In place of calculations or measurements, all entries below give a machine-learned model's estimate of what the named method would yield. Some random noise has been added.

Note that the estimated HSE06 total binding energy (energy released on assembling the neutral cluster from isolated neutral defects) for a vacancy with one Be and two Sn on neighbouring lattice sites in Si (Fd-3m) is 3.41 eV.
Estimated r2SCAN+rVV10 predicts the relaxed work of separation (impurity left on the energetically preferred surface) for the In(101)/rock salt-type TiN(110) interface after the addition of 12.5 atoms of Cl per square nanometre (remark: this method has passed no lab check, and failed one on pairs that react) to be 1.2 J/m².
With estimated HSE06, the sequential binding energy (energy with which the preformed neutral cluster holds one further neutral interstitial) for an interstitial Ni atom added to a single B2V defect in Si is 3.4 eV.
The estimated HSE06 value of the defect-pair binding energy for an interstitial Cl atom paired with Ca on the Sc sublattice at nearest-neighbour distance in bixbyite Sc2O3 (remark: all defects neutral) is 0.9 eV.
What does estimated HSE06 give for the pair stabilization energy (energy saved by combining two neutral defects into a neutral complex) of a defect pair in MgO with Ge substituting for Mg next to an extra Pt atom between lattice sites? about 1.86 eV.
This section concerns MgF2(101) (rutile structure) covered first with 0.21 ML of S and then with Be(0001) (remark: not checked against measurements), whose work of separation after relaxation in estimated r2SCAN is 0.07 J/m2.
When interstitial Ti at the interface of Ge(111) with an overlayer of Pt3Si (cementite type) (remark: an idealized interface) is treated with estimated r2SCAN, the dopant segregation energy (positive if the dopant prefers the semiconductor interior to every interface site) is about -3.7 eV.
The estimated HSE06 data give the pair binding energy (neutral charge states, negative if unbound) for F substituting for O in the first coordination shell of a single Nb interstitial in Ga2O3 as -1.4 eV.
The entry for a single Zn3NV defect in silicon (remark: all defects neutral) records the estimated HSE06 overall binding energy as 7.02 eV.
With the estimated r2SCAN functional, the work of separation for Ni(111)/β-silicon nitride-type Si3N4(0001) with P impurities at 1.2e15 cm⁻² between film and substrate (remark: not checked against measurements) works out to 1.51 J/m2.
